{"formula": "Cu₃Ga", "sg": "Pmmn", "xc": "ML-DFT (r2SCAN)", "longitudinal wave speed cL [km s⁻¹]": 4.91}
{"formula": "P₃O", "sg": "P4/mmm", "xc": "ML-DFT (r2SCAN)", "longitudinal wave speed cL [km s⁻¹]": 6.58}